Estimates for ideal, clean interfaces

Formula	Method	Remark	Result
RuAl(110) on MoO2(010) (tugarinovite structure)	ML-predicted r²SCAN+rVV10	this method has passed no lab check, and failed one on pairs that react	interface separation energy 2.58 J m⁻²
WC(11-20)/BaPd(111) interface	ML-predicted r²SCAN+rVV10	-	work of separation per unit area 2.63 J m⁻²
C2/m TaSb2(10-1) on P-3m1 Sc2C(0001)	ML-predicted r²SCAN+rVV10	-	work of separation per unit area 2.34 J m⁻²
Ta(110)–Al-terminated 211 MAX-type Nb2AlC(0001) interface	ML-predicted r²SCAN+rVV10	this method has passed no lab check, and failed one on pairs that react	interface separation energy 4.4 J m⁻²
YPO4(110)/TiO2(110) [P42/mnm] interface	ML-predicted r²SCAN+rVV10	-	work of separation per unit area 0.32 J m⁻²
RhTe(10-10)/Mg2Si(110) interface	ML-predicted r²SCAN+rVV10	this method failed a lab check: work of separation	work of separation per unit area 1.17 J m⁻²
Ti(0001)/CoSi(110) interface	ML-predicted r²SCAN+rVV10	-	work of separation per unit area 4.33 J m⁻²
P63/mmc Zr(0001) on R-3m GeSb2Te4(0001)	ML-predicted r²SCAN+rVV10	this method failed a lab check: work of separation	work of separation per unit area 1.94 J m⁻²